At the ML-r2SCAN with HSE06 band edges level, the PdGa5/AlGaAs2(001) metal-semiconductor junction (remark: this method failed a lab check) shows an electron barrier of 1.00 eV.

At the ML-r2SCAN with HSE06 band edges level, the PdIn/ZnO(000-1) metal-semiconductor junction (remark: this method failed a lab check) shows an electron barrier of 0.43 eV.

According to ML-r2SCAN with HSE06 band edges, the Ni2In/6H-SiC(000-1) metal-semiconductor junction (remark: this method failed a lab check) has an electron barrier of 1.16 eV.

According to ML-r2SCAN with HSE06 band edges, La5Si3 on 4H-SiC(000-1) (remark: this method failed a lab check) has an electron barrier of 2.05 eV.

At the ML-r2SCAN with HSE06 band edges level, the IrSn2/Si(001) metal-semiconductor junction (remark: this method failed a lab check) shows an electron barrier of 0.69 eV.

At the ML-r2SCAN with HSE06 band edges level, the ZrSi/N-terminated diamond(001) metal-semiconductor junction (remark: this method failed a lab check) shows an electron barrier of 3.44 eV.

At the ML-r2SCAN with HSE06 band edges level, AuCu on CdTe(110) (remark: this method failed a lab check) shows an electron barrier of 0.27 eV.

At the ML-r2SCAN with HSE06 band edges level, the ScPd/Ga2AsSb(001) metal-semiconductor junction (remark: this method failed a lab check) shows an electron barrier of -0.10 eV.

At the ML-r2SCAN with HSE06 band edges level, the SrGe/diamond(110) metal-semiconductor junction (remark: this method failed a lab check) shows an electron barrier of 3.86 eV.

At the ML-r2SCAN with HSE06 band edges level, the PdCu/ZnTe(110) metal-semiconductor junction (remark: this method failed a lab check) shows an electron barrier of 1.14 eV.

At the ML-r2SCAN with HSE06 band edges level, the ZrMo2/3C-SiC(110) metal-semiconductor junction (remark: this method failed a lab check) shows an electron barrier of 0.47 eV.

At the ML-r2SCAN with HSE06 band edges level, ZrCr2 on SiGe(001) (remark: this method failed a lab check) shows an electron barrier of 0.52 eV.

At the ML-r2SCAN with HSE06 band edges level, the YAu/diamond(001) metal-semiconductor junction (remark: this method failed a lab check) shows an electron barrier of 4.48 eV.

According to ML-r2SCAN with HSE06 band edges, the IrTe2/InP(001) metal-semiconductor junction (remark: this method failed a lab check) has an electron barrier of 0.52 eV.

At the ML-r2SCAN with HSE06 band edges level, Fe3Si on Si(001), with segregated Er (remark: this method failed a lab check; 4f levels left out) shows an electron barrier of 0.32 eV.

At the ML-r2SCAN with HSE06 band edges level, the Nb5Sb4/Ga2AsSb(110) metal-semiconductor junction (remark: this method failed a lab check) shows an electron barrier of 0.22 eV.

At the ML-r2SCAN with HSE06 band edges level, ErAs on 3C-SiC(110) (remark: this method failed a lab check; 4f levels left out) shows an electron barrier of 0.70 eV.

According to ML-r2SCAN with HSE06 band edges, the HfNi2Si2/GaN(000-1) metal-semiconductor junction (remark: this method failed a lab check) has an electron barrier of 0.23 eV.

According to ML-r2SCAN with HSE06 band edges, RhIn on Si(001) (remark: this method failed a lab check) has an electron barrier of 0.65 eV.

At the ML-r2SCAN with HSE06 band edges level, the W5Si3/ZnSe(001) metal-semiconductor junction (remark: this method failed a lab check) shows an electron barrier of 1.18 eV.

According to ML-r2SCAN with HSE06 band edges, the CoGa/c-BN(110) metal-semiconductor junction (remark: this method failed a lab check) has an electron barrier of 2.90 eV.

At the ML-r2SCAN with HSE06 band edges level, the WIr3/6H-SiC(0001) metal-semiconductor junction (remark: this method failed a lab check) shows an electron barrier of 1.79 eV.

According to ML-r2SCAN with HSE06 band edges, the TiNi2Ga/SiGe(110) metal-semiconductor junction (remark: this method failed a lab check) has an electron barrier of 0.55 eV.

According to ML-r2SCAN with HSE06 band edges, the YIr/ZnO(10-10) metal-semiconductor junction (remark: this method failed a lab check) has an electron barrier of -0.25 eV.

At the ML-r2SCAN with HSE06 band edges level, the V3Pt/4H-SiC(000-1) metal-semiconductor junction (remark: this method failed a lab check) shows an electron barrier of 1.24 eV.

At the ML-r2SCAN with HSE06 band edges level, the ScP/diamond(001) metal-semiconductor junction (remark: this method failed a lab check) shows an electron barrier of 4.19 eV.

According to ML-r2SCAN with HSE06 band edges, the ZrGa2/AlGaSb2(001) metal-semiconductor junction (remark: this method failed a lab check) has an electron barrier of 0.47 eV.

According to ML-r2SCAN with HSE06 band edges, the Nb3In/Si(001) metal-semiconductor junction, with Au segregation (remark: this method failed a lab check) has an electron barrier of 0.41 eV.

According to ML-r2SCAN with HSE06 band edges, CaAg on β-Ga2O3(100) (remark: this method failed a lab check) has an electron barrier of 0.06 eV.

According to ML-r2SCAN with HSE06 band edges, Nb2Se on Si(111), with segregated Be (remark: this method failed a lab check) has an electron barrier of 0.45 eV.

According to ML-r2SCAN with HSE06 band edges, the NbPd3/4H-SiC(0001) metal-semiconductor junction (remark: this method failed a lab check) has an electron barrier of 1.64 eV.

At the ML-r2SCAN with HSE06 band edges level, the VH2/Si(111) metal-semiconductor junction (remark: this method failed a lab check) shows an electron barrier of 0.37 eV.